Surrogate-model predictions

## Cmcm BaPdS2(010)/F-43m beryllium selenide (110) interface
ML-estimated r²SCAN+rVV10 results
work of separation per unit area: 0.35 J/m^2